AgBr6Na2Rh (space group R-3); ML-r2SCAN+rVV10; cohesive energy of the solid: 2.98 eV per atom
GaLa6Sn2 (space group P-62m); ML-r²SCAN; cohesive energy of the solid: 4.33 eV per atom
Zr10Pt5Sb (space group P4/nbm); ML-r²SCAN; cohesive energy of the solid: 6.37 eV per atom
Ga2Zn3Te4 (space group I-42m); ML-r2SCAN+rVV10; cohesive energy of the solid: 2.71 eV per atom
Bi2Br7Cs (space group P-1); ML-r2SCAN+rVV10; cohesive energy of the solid: 2.72 eV per atom
CdPtS4Sn (space group Imma); ML-r2SCAN+rVV10; cohesive energy of the solid: 3.88 eV per atom
Si4SbAs7O24 (space group C2); ML-r²SCAN; cohesive energy of the solid: 4.88 eV per atom
CrLi2S5ScY (space group P21); ML-r²SCAN; cohesive energy of the solid: 4.76 eV per atom
BaGeS2 (space group P1); ML-r2SCAN+rVV10; cohesive energy of the solid: 4.49 eV per atom
HfNbBi2 (space group P21/m); ML-r²SCAN; cohesive energy of the solid: 4.49 eV per atom
Au4Ir5Nb (space group P4/mmm); ML-r²SCAN; cohesive energy of the solid: 5.58 eV per atom
AlB8C2Nb2Sc3Ta2 (space group P-6m2); ML-r2SCAN+rVV10; cohesive energy of the solid: 7.10 eV per atom